Values estimated by a neural network for real and hypothetical materials (not calculations)

Task: estimate the ML-r2SCAN + SOC result for Na<sub>7</sub>LiTa<sub>8</sub>F<sub>48</sub> (P-1).
Answer: valence-band spin splitting 0.00 meV